Learned estimates of DFT results for possibly hypothetical materials (not calculations):

CaV2O6 (10-11) [P-31m], from the bulk band edges by ML-r2SCAN meta-GGA => valence band maximum below the vacuum level 7.63 eV
Sr2NiTeO6 [P21/c] by ML-r2SCAN+U => effective mass of a hole (m*h) 1.92 mₑ
Tl2HfSe3 [P2_1/m], at T = 300 K by ML-r2SCAN+rVV10 => κL (isotopically pure) 0.76 W/(m·K)
RhGeO4 [Cmmm], (331) surface by ML-RPBE => C adsorption energy (RPBE) 3.15 eV
Ta12NbIn3 [P4/mmm] by ML-r2SCAN meta-GGA => free-carrier plasma frequency 3.33 eV
DySc2Mg2Ir [P4/mmm] by ML-r2SCAN meta-GGA => intrinsic resistivity at 300 K 35.7 μΩ cm
YZnAl [P6_3/mmc], Al–Zn exchange defect, charge: 0 by ML-r2SCAN meta-GGA => ΔE for site exchange of a nearby atom pair 0.12 eV
amorphous Si0.72Al0.28O1.57N0.19 by ML-r2SCAN meta-GGA (remark: a learned potential made the glass) => ΔE_form -2.70 eV per atom
Ag alloyed with Tc (T = 650 K) by ML-r2SCAN meta-GGA => free energy of grain boundary segregation -0.03 eV
Mg4ZnTe5 [R3m] by ML-HSE06 hybrid DFT => high-frequency dielectric constant 5.41
Fe7Ge10Pd21 [P-43m], interstitial Pd diffusion, path: the easiest by ML-r2SCAN on a learned potential's paths => activation energy for migration 0.45 eV
La2Th2UO10 [R-3m] by ML-r2SCAN+U => estimated bandgap energy 2.13 eV
VCo4Pt [P6/mmm] by ML-r2SCAN meta-GGA => free-carrier plasma frequency 4.09 eV
Y2Be2ZrO7 [P-42_1m] by ML-HSE06 hybrid DFT => estimated bandgap energy 5.83 eV
amorphous Hf59Si41 oxynitride with 41% N by ML-r2SCAN with HSE06's shift (remark: a learned potential made the glass; this method failed a lab check) => estimated optical gap E_opt from Tauc extrapolation 3.88 eV
amorphous Fe78Sc18W4 by ML-r2SCAN meta-GGA (remark: a learned potential made the glass) => per-atom formation energy 0.11 eV per atom
SrHfTe3 (100) [C2], from the bulk band edges by ML-HSE06 hybrid DFT => valence band maximum below the vacuum level 5.12 eV
amorphous ErNbO4 on GaAs by ML-r2SCAN with hybrid band edges (remark: a learned potential made the glass; this method failed a lab check; 4f levels left out) => conduction band offset (ErNbO4 relative to GaAs) 1.12 eV
amorphous Zr81V19 oxide by ML-r2SCAN meta-GGA (remark: a learned potential made the glass) => static relative permittivity εr 23.1
monolayer SnSe2/TaC(100) by ML-r2SCAN+rVV10 => unrelaxed separation energy per unit area 1.24 J/m2
monolayer WSi2N4/Ni(111) by ML-r2SCAN+rVV10 => unrelaxed separation energy per unit area 0.51 J/m2
SrPt3Si [P4mm] by ML-r2SCAN meta-GGA => intrinsic resistivity at 300 K 9.0 μΩ cm
GaPO2S2 [P1] by ML-r2SCAN meta-GGA => bulk modulus B 28.9 GPa
body-centered cubic Pd, dilute Mg dopant by ML-r2SCAN meta-GGA => solution energy E_sol (elemental solute reference) -2.20 eV